Machine-learning estimates, not calculations

When the first-neighbour pair formed by Hf occupying one O site and one Li atom in place of a host Hf atom in ferroelectric orthorhombic HfO2 is calculated with surrogate HSE06 (remark: shallow levels aren't counted), the transition level above valence band (-1/-2) is 4.55 eV.
We ran ML-HSE06 on a nearest-neighbor pair of an extra, interstitial Co atom and La at an Al site in alpha-Al2O3 (remark: shallow levels aren't counted) and found that its thermodynamic +2/+1 level above the valence band is 3.4 eV.